Machine-learning estimates, not calculations

Compound	Space group	Case	Method	Remark	Result
quartz (SiO2)	P3221, trigonal	carbon substituting for silicon next to zinc substituting for silicon (CSi–ZnSi)	ML-HSE06	shallow levels aren't counted	transition level above valence band (0/-1) 1.94 eV
Al2O3	R-3c	Cl migration by the vacancy mechanism, corundum, on O's site, paired with a vacancy of O, charge -1	ML-HSE06	-	migration barrier 5.34 eV
4H-SiC	-	gallium substituting for silicon next to an interstitial iron atom (Ga_Si–Fe_i)	ML-estimated HSE06	-	binding energy (positive if they attract) (between neutral defects) 2.63 eV
monoclinic HfO2	-	yttrium substituting for hafnium next to an interstitial nitrogen atom (Y_Hf–N_i)	ML-estimated HSE06	-	binding energy (positive if they attract) (Y_Hf(-1) + N_i(+3) → Y_Hf–N_i(+2)) 1.08 eV
baddeleyite (ZrO2)	-	sodium substituting for zirconium next to silicon substituting for zirconium (NaZr–SiZr)	surrogate HSE06	shallow levels aren't counted	transition level above valence band (-1/-3) 1.83 eV
α-quartz GeO2	-	migration of the boron interstitial, 3+ charge state	estimated r2SCAN	-	migration barrier 0.8 eV